Q: What does ML-r²SCAN+rVV10 give for amorphous As15Si19Nb66 (remark: a learned potential made the glass)?
A: The formation energy E$_f$ is -0.43 eV/atom.

Q: What does ML-DFT (r2SCAN) give for amorphous nickel-copper-phosphorus (59 at.% Ni, 24 at.% Cu and 17 at.% P) (remark: a learned potential made the glass)?
A: The formation energy E$_f$ is -0.18 eV/atom.

Task: estimate the ML-r²SCAN+rVV10 result for amorphous germanium-tellurium-selenium (43 at.% Ge, 50 at.% Te and 7 at.% Se) (remark: a learned potential made the glass).
Answer: formation energy E$_f$ 0.04 eV/atom

Q: What does ML-r²SCAN+rVV10 give for amorphous SiBN:H (13 at.% Si, 43 at.% B, 17 at.% N and 27 at.% H, mass density 2.345 g cm⁻³) (remark: a learned potential made the glass)?
A: The formation energy E$_f$ is -0.18 eV/atom.

Task: estimate the ML-r²SCAN+rVV10 result for amorphous Zr66Ta17Hf13Al4 oxide (remark: a learned potential made the glass).
Answer: formation energy E$_f$ -3.54 eV/atom

Task: estimate the ML-r²SCAN+rVV10 result for amorphous Al$_{29.6}$Si$_{7.4}$Ba$_{1.9}$O$_{61.1}$ (remark: a learned potential made the glass).
Answer: formation energy E$_f$ -3.17 eV/atom

Q: What does ML-r²SCAN+rVV10 give for amorphous Hf$_{23.5}$Ba$_7$Al$_{6.2}$O$_{63.3}$ (remark: a learned potential made the glass)?
A: The formation energy E$_f$ is -3.59 eV/atom.

Q: What does ML-r²SCAN+rVV10 give for amorphous arsenic-antimony-tellurium (9 at.% As, 13 at.% Sb and 78 at.% Te) (remark: a learned potential made the glass)?
A: The formation energy E$_f$ is 0.09 eV/atom.

Task: estimate the ML-DFT (r2SCAN) result for amorphous nickel-iridium-tantalum (47 at.% Ni, 47 at.% Ir and 6 at.% Ta) (remark: a learned potential made the glass).
Answer: formation energy E$_f$ 0.04 eV/atom

Q: What does ML-r²SCAN+rVV10 give for amorphous Al$_{19}$Sn$_{17.5}$O$_{63.5}$ (remark: a learned potential made the glass)?
A: The formation energy E$_f$ is -2.42 eV/atom.

Q: What does ML-r²SCAN+rVV10 give for amorphous La$_{18.3}$Ta$_8$Ca$_{6.1}$Al$_{5.7}$O$_{62}$ (remark: a learned potential made the glass)?
A: The formation energy E$_f$ is -3.49 eV/atom.

Task: estimate the ML-r²SCAN+rVV10 result for amorphous Si$_{29.2}$P$_{4.4}$Zr$_{3.3}$O$_{36.5}$N$_{26.5}$ (remark: a learned potential made the glass).
Answer: formation energy E$_f$ -2.07 eV/atom